Estimates, from a fitted model

For each compound: ML-estimated elastic constant C33 [GPa]; ML-estimated thermal conductivity [W/(cm K)]
Ta0.985S1.4Se0.6 47.8, 0.10
Cs2SrICl3 31.3, 0.0067
Ba6Ga9N13 202, 0.040
ScAsS4 51, 0.027
Y0.01Ho0.99 78, 0.10
PrNd 58, 0.10
Mn0.98Ni0.007Mg0.003Sr0.01CO3 130, 0.040
CsNi0.75Cu0.25Cl3 47.8, 0.0072